Output of a DFT surrogate for possibly hypothetical materials

CuMnPtO6 in No. 12 | ML-r²SCAN | permittivity at 633 nm (ε2) 6.0
Mg4GaPd3 in Pmm2 | ML-r²SCAN | permittivity at 633 nm (ε2) 13.0
ScTe5 in Cmmm | ML-r²SCAN | permittivity at 633 nm (ε2) 17.4
Na2Ag3AlSn4 in No. 115 | ML-r²SCAN | permittivity at 633 nm (ε2) 17.3
La3Pt2Cu4 in No. 174 | ML-r²SCAN | permittivity at 633 nm (ε2) 11.9
ZrIr3Al2 in No. 155 | ML-r²SCAN | permittivity at 633 nm (ε2) 20.1
MgPdCuAu in F-43m | ML-r²SCAN | permittivity at 633 nm (ε2) 7.4
Y4RhSe3 in No. 65 | ML-r2SCAN+rVV10 | permittivity at 633 nm (ε2) 5.4
Co2SiN3 in No. 36 | ML-r²SCAN | permittivity at 633 nm (ε2) 11.2
Li3Zn3FeCo24Rh in No. 38 | ML-r²SCAN | permittivity at 633 nm (ε2) 21.0
AuCuZn3 in Cmcm | ML-r²SCAN | permittivity at 633 nm (ε2) 16.1
Ca2Ni2Ga3 in No. 12 | ML-r²SCAN | permittivity at 633 nm (ε2) 14.9